Throughout this document, values are a machine-learned model's estimates of what the named functional would produce, not calculations or measurements. Some random noise has been added.

The predicted incremental interstitial binding energy for an extra C atom between lattice sites held at a complex of one vacancy and three Si on adjoining lattice sites in Ge (remark: all defects neutral), using ML-estimated HSE, is about 5.3 eV.
For reference, the ML-estimated r²SCAN bulk-to-interface segregation energy for Pt2Ge on Si (001) with the Cu_i defect at the interface (remark: an idealized interface) is about -1.9 eV.
Checked the ML-estimated HSE pairing energy for neutral pair from neutral constituents (energy released on pairing) for the (P_Te + As_Cd) complex in zinc-blende CdTe (F-43m, No. 216) and got about 1.64 eV.
Based on ML-estimated HSE, the complex binding energy (neutral pair from neutral constituents, positive if bound) for Bi on Ge's site next to Pt on Ge's site in diamond-cubic Ge (Fd-3m) is estimated at about 1.1 eV.
Note on Hf on Si's site next to Na on Si's site in diamond cubic Si (Fd-3m): binding energy of the complex (neutral defects, > 0 is attractive) with ML-estimated HSE is 2.17 eV.
[ML-estimated r²SCAN] The interfacial segregation energy for the Y3Au2 (relaxed from COD 2018283)/SiGe (001) heterointerface hosting one Zn atom in an interstitial position (remark: an idealized interface) is -1.8 eV.
We report the ML-estimated r²SCAN separation energy per unit area (after relaxation, impurity kept on the side that minimizes the energy) for the Os (0001)/ε-TaN-type TaN (10-11) stack with F at 1/2 monolayer coverage between the layers (remark: not checked against measurements) as 0.2 J/m2.
For a system consisting of an interface between Cu and Si (111) containing a single Fe interstitial (remark: an idealized interface), the ML-estimated r²SCAN segregation energy (negative when the best interface site is more stable than a site inside the semiconductor) is -1.77 eV.
If ML-estimated r2SCAN+rVV10 is used for Ag (001) on MgF2 (110) with Cl impurities at 6.1e14 cm⁻² trapped beneath the film (remark: this method failed a lab check: a work of adhesion's change between two substrates), the resulting relaxed work of separation (cost per unit area of detaching the film, with the impurity on the more favourable face) is 0.5 J/m2.
Turning to substitutional Te neighboring substitutional Pt in α-germanium, the ML-estimated HSE pairing energy (neutral pair from neutral constituents, positive = bound) amounts to 1.5 eV.
Note on the (Ca_Hf + Mo_Hf) complex in monoclinic HfO₂: complex binding energy (neutral defects, energy cost of separating the pair) with ML-estimated HSE is about 2.3 eV.
Result for the Al-Ti pair (Alᵢ–Tiᵢ) in MgO (magnesium oxide) (Fm3̄m), ML-estimated HSE level, pairing energy for neutral pair from neutral constituents (isolated defects minus complex): about 3.06 eV.
Here the relaxed work of separation for an overlayer of Co (0001) on VB (111) with 4.3e14 H atoms per square centimetre at the buried interface (remark: not checked against measurements) is given by ML-estimated r²SCAN as about 4.6 J/m2.
For the segregation energy of Li at an interstitial site at the buried interface of ScAs-covered Ge (111) (remark: an idealized interface), ML-estimated r²SCAN yields about 0.2 eV.
Result for the Ag (111)/α-cristobalite-type SiO2 (001) junction incorporating 11.8 C atoms per square nanometre (remark: this method failed a lab check: a work of adhesion's change between two substrates), ML-estimated r2SCAN+rVV10 level, relaxed film-substrate work of separation: about 0.5 J/m2.
